Surrogate-model predictions

orthorhombic Ru₂Si(100)/tetragonal TaP(103) by ML-estimated r2SCAN+rVV10 => work of separation 4.3 J/m²
orthorhombic Ti₉Se₂(100)/rhombohedral RbTmO₂(101̄4) by ML-estimated r2SCAN+rVV10 (remark: this method failed a lab check: work of separation) => work of separation 2 J/m²
body-centered tetragonal In(110)/orthorhombic Co₂Si(101) by ML-estimated r2SCAN+rVV10 => work of separation 2.6 J/m²
orthorhombic SrZrO₃(001)/tetragonal CuGaS₂(101) by ML-estimated r2SCAN+rVV10 => work of separation 1 J/m²
cubic Ir(100)/orthorhombic Y₃Ge₅(001) by ML-estimated r2SCAN+rVV10 => work of separation 4.5 J/m²
monoclinic Pt₅Se₄(001)/CsCl-type NdCd(111) by ML-estimated r2SCAN+rVV10 => work of separation 2.7 J/m²
CsCl-type TbZn(110)/rhombohedral RbDyO₂(0001) by ML-estimated r2SCAN+rVV10 (remark: this method failed a lab check: work of separation) => work of separation 0.3 J/m²
Ni(111)/Li₃PO₄(110) (lithiophosphate structure) by ML-estimated r2SCAN+rVV10 (remark: this method failed a lab check: a work of adhesion's change between two substrates) => work of separation 0.7 J/m²
tetragonal CdSnAs₂(100)/cubic CaSe(100) by ML-estimated r2SCAN+rVV10 => work of separation 0.3 J/m²
hexagonal Hf(101̄0)/tetragonal Zr₉S₂(001) by ML-estimated r2SCAN+rVV10 => work of separation 3.7 J/m²
tetragonal Zr₂Ni(211)/hexagonal ZrNi₃(101̄1) by ML-estimated r2SCAN+rVV10 => work of separation 4.6 J/m²
monoclinic TaSe₃(001)/trigonal Pr₂O₃(0001) by ML-estimated r2SCAN+rVV10 (remark: this method failed a lab check: work of separation) => work of separation 0.8 J/m²
P21/m TaSe3(10-2) on R-3m Sb2Te2Se(0001) by ML-estimated r2SCAN+rVV10 (remark: this method failed a lab check: work of separation) => work of separation 0.2 J/m²
orthorhombic BaPbO₃(001)/trigonal SiO₂(101̄0) by ML-estimated r2SCAN+rVV10 => work of separation 2.5 J/m²
P21/c MoO2(010) on Fd-3m ScNi2(111) by ML-estimated r2SCAN+rVV10 => work of separation 3.2 J/m²
cubic PbS(100)/cubic AgCl(100) by ML-estimated r2SCAN+rVV10 => work of separation 0.6 J/m²
orthorhombic ScGe(111)/α-CdP₂(100) by ML-estimated r2SCAN+rVV10 (remark: this method failed a lab check: work of separation) => work of separation 1 J/m²
Pm-3m LaSn3(100) on Fm-3m Li2S(111) by ML-estimated r2SCAN+rVV10 (remark: this method failed a lab check: work of separation) => work of separation 0.6 J/m²
P6/mmm YGa2(10-11) on P63mc ZnO(11-20) by ML-estimated r2SCAN+rVV10 (remark: this method failed a lab check: work of separation) => work of separation 1.9 J/m²
bcc Ra(110)/β-BeO₂H₂(001) by ML-estimated r2SCAN+rVV10 (remark: this method failed a lab check: work of separation) => work of separation 0.5 J/m²
C40 NbGe₂(0001)/orthorhombic Y₃GaO₆(110) by ML-estimated r2SCAN+rVV10 (remark: this method failed a lab check: work of separation) => work of separation 1 J/m²
Fm-3m Al(110) on R3m MoS2(0001) by ML-estimated r2SCAN+rVV10 (remark: this method failed a lab check: work of separation) => work of separation 0.6 J/m²
Al(111)/N-ended Ta₂N(112̄1) (ε-Fe2N structure) by ML-estimated r2SCAN+rVV10 (remark: this method has passed no lab check, and failed one on pairs that react) => work of separation 1.9 J/m²
cubic LuPd(100)/cubic Mg₂Sn(111) by ML-estimated r2SCAN+rVV10 (remark: this method failed a lab check: work of separation) => work of separation 1.7 J/m²